{"formula": "interface of Sr₀.₅Pb₀.₅Sn₀.₅Ti₀.₅O₃ with KTa₀.₂₅Sb₀.₇₅O₃, coherently strained to (001)-oriented SrTiO₃", "xc": "an ML model of a dielectric-dependent hybrid with spin–orbit coupling", "remark": "this method failed a lab check", "hole barrier from the first layer into the second [eV]": 1.52}
{"formula": "interface of PbSnO₃ with PbTi₀.₇₅Ge₀.₂₅O₃, coherently strained to (001)-oriented Ba₀.₅Sr₀.₅TiO₃", "xc": "an ML model of a dielectric-dependent hybrid with spin–orbit coupling", "remark": "this method failed a lab check", "hole barrier from the first layer into the second [eV]": -0.52}
{"formula": "interface of KNbO₃ with PbTiO₃, coherently strained to (001)-oriented La₀.₅Y₀.₅ScO₃", "xc": "an ML model of a dielectric-dependent hybrid with spin–orbit coupling", "remark": "this method failed a lab check", "hole barrier from the first layer into the second [eV]": -0.93}
{"formula": "β-Al1.25Ga0.75O3/β-YScO3 on β-Al0.5In0.25Ga1.25O3(−201)", "xc": "an ML model of a dielectric-dependent hybrid with spin–orbit coupling", "remark": "this method failed a lab check", "hole barrier from the first layer into the second [eV]": -0.37}
{"formula": "interface of PbTi₀.₂₅Ge₀.₇₅O₃ with SrSnO₃, coherently strained to (001)-oriented LSAT", "xc": "an ML model of a dielectric-dependent hybrid with spin–orbit coupling", "remark": "this method failed a lab check", "hole barrier from the first layer into the second [eV]": 1.63}
{"formula": "interface of β-Al₁.₂₅In₀.₂₅Ga₀.₅O₃ with β-(Al₀.₂₅Ga₀.₇₅)₂O₃, coherently strained to (−201)-oriented β-Al₀.₅In₀.₂₅Ga₁.₂₅O₃", "xc": "an ML model of a dielectric-dependent hybrid with spin–orbit coupling", "remark": "this method failed a lab check", "hole barrier from the first layer into the second [eV]": -0.12}
{"formula": "interface of SrSn₀.₂₅Ti₀.₇₅O₃ with K₀.₅Na₀.₅SbO₃, coherently strained to (001)-oriented La₀.₅Bi₀.₅Ga₀.₂₅Sc₀.₇₅O₃", "xc": "an ML model of a dielectric-dependent hybrid with spin–orbit coupling", "remark": "this method failed a lab check", "hole barrier from the first layer into the second [eV]": 0.53}
{"formula": "interface of SrHfO₃ with Sr₀.₅Ca₀.₅SnO₃, coherently strained to (001)-oriented Ba₀.₅Sr₀.₅TiO₃", "xc": "an ML model of a dielectric-dependent hybrid with spin–orbit coupling", "remark": "this method failed a lab check", "hole barrier from the first layer into the second [eV]": 0.30}
{"formula": "interface of Ba₀.₅Sr₀.₅TiO₃ with LaScO₃, coherently strained to (001)-oriented Sr₀.₅Ca₀.₅HfO₃", "xc": "an ML model of a dielectric-dependent hybrid with spin–orbit coupling", "remark": "this method failed a lab check", "hole barrier from the first layer into the second [eV]": 0.42}
{"formula": "interface of KNbO₃ with La₀.₅Bi₀.₅GaO₃, coherently strained to (001)-oriented GdScO₃", "xc": "an ML model of a dielectric-dependent hybrid with spin–orbit coupling", "remark": "this method failed a lab check", "hole barrier from the first layer into the second [eV]": -0.57}
{"formula": "β-Al0.25In0.5Ga1.25O3/β-In0.5Ga1.5O3 on β-Al0.25Ga1.75O3(−201)", "xc": "an ML model of a dielectric-dependent hybrid with spin–orbit coupling", "remark": "this method failed a lab check", "hole barrier from the first layer into the second [eV]": 0.05}
{"formula": "interface of β-(Al₀.₂₅Ga₀.₇₅)₂O₃ with β-(Al₀.₆₂₅Ga₀.₃₇₅)₂O₃, coherently strained to (−201)-oriented β-AlGaO₃", "xc": "an ML model of a dielectric-dependent hybrid with spin–orbit coupling", "remark": "this method failed a lab check", "hole barrier from the first layer into the second [eV]": 0.27}